Crystal  Space group  Case  Functional  CV/V [MJ/(m³ K)]
monoclinic TmCrO4Cl  C2/m  for T = 300 K  ML-r2SCAN  2.03
monoclinic La2GeTe4  C2/m  for T = 300 K  ML-r²SCAN+rVV10  1.17
orthorhombic Zn8B5N10I  Imma  for T = 300 K  ML-r2SCAN  2.06
rhombohedral KBaBiTeO6  R3  for T = 300 K  ML-r2SCAN  2.28
orthorhombic bismuth indate  Pna21  for T = 300 K  ML-r2SCAN  2.45
rhombohedral GaAlSb2  R3m  for T = 300 K  ML-r²SCAN+rVV10  1.33
rhombohedral Y3Sc21CoRh7O48  R-3  for T = 300 K  ML-r2SCAN  2.72
orthorhombic KMn(CO3)F  Cmc21  for T = 300 K  ML-r²SCAN+U  2.21
monoclinic Sr2Zr2CdGa2Se7O3  C2  for T = 300 K  ML-r2SCAN  1.71
monoclinic Zn2Si3O8  Cm  for T = 300 K  ML-r2SCAN  2.27
GaSiP  R3m  at 300 K  ML-r²SCAN+rVV10  1.74
Sm2Zn2Se3O3  C2/c  at 300 K  ML-r²SCAN+U  2.00
hexagonal BaCa3Se4  P63/mmc  for T = 300 K  ML-r²SCAN+rVV10  1.41
monoclinic Mg5Si2N6  C2/m  for T = 300 K  ML-r2SCAN  2.57
V2Fe6NiO13  P2/m  at 300 K  ML-r²SCAN+U  2.98
GaCoON  Pca21  at 300 K  ML-r²SCAN+rVV10  2.74
rhombohedral Mg2MnZrO6  R3  for T = 300 K  ML-r²SCAN+U  2.93
monoclinic BaMnSi2O6  C2/c  for T = 300 K  ML-r²SCAN+U  2.24
orthorhombic BaNd2O4  Pnma  for T = 300 K  ML-r2SCAN  2.09
rhombohedral Rb2Tl3VIn2TeSe7  R3  for T = 300 K  ML-r²SCAN+rVV10  1.24
rhombohedral Sc6IrO12  R-3  for T = 300 K  ML-r2SCAN  2.75
monoclinic Li3SiTeSe2  C2/m  for T = 300 K  ML-r²SCAN+rVV10  1.66
Ca3YInTe6  R-3c  at 300 K  ML-r²SCAN+rVV10  1.27
rhombohedral In6ReO12  R-3  for T = 300 K  ML-r2SCAN  2.67